Machine-learning estimates, not calculations

cubic Nb3Ge(111)/trigonal MgCl2(0001) interface by ML-predicted r²SCAN+rVV10 (remark: this method failed a lab check: work of separation) => work of separation per unit area 0.5 J/m²
P63/mmc Cr2AlC(0001) on P4/mcc TaTe4(100) by ML-predicted r²SCAN+rVV10 => work of separation per unit area 2.1 J/m²
Pm-3m HoRh(110) on Fm-3m Al(100) by ML-predicted r²SCAN+rVV10 => work of separation per unit area 3 J/m²
tetragonal Pt2Si(112)/rhombohedral AlF3(10-14) interface by ML-predicted r²SCAN+rVV10 (remark: this method failed a lab check: work of separation) => work of separation per unit area 0.3 J/m²
Pm-3m FeNi3(110) on F-43m LiAlGe(110) by ML-predicted r²SCAN+rVV10 (remark: this method failed a lab check: work of separation) => work of separation per unit area 3.3 J/m²
cubic HoTe(100)/cubic ErSb(100) interface by ML-predicted r²SCAN+rVV10 => work of separation per unit area 1.4 J/m²
tetragonal Zr3Te(100)/tetragonal BiOCl(001) interface by ML-predicted r²SCAN+rVV10 (remark: this method failed a lab check: work of separation) => work of separation per unit area 1 J/m²
tetragonal Mo2N(001)/Cu3Au-type HfIr3(100) interface by ML-predicted r²SCAN+rVV10 => work of separation per unit area 4.7 J/m²
tetragonal WB(001)/cuprite Cu2O(110) interface by ML-predicted r²SCAN+rVV10 (remark: this method failed a lab check: work of separation) => work of separation per unit area 2.1 J/m²
tetragonal NbAs(001)/hexagonal Mg(0001) interface by ML-predicted r²SCAN+rVV10 => work of separation per unit area 2.5 J/m²
hexagonal Ti(0001)/face-centered cubic Au(100) interface by ML-predicted r²SCAN+rVV10 => work of separation per unit area 4.3 J/m²
P-3m1 BaMg2Bi2(0001) on Pnma SrCaSi(001) by ML-predicted r²SCAN+rVV10 => work of separation per unit area 1.3 J/m²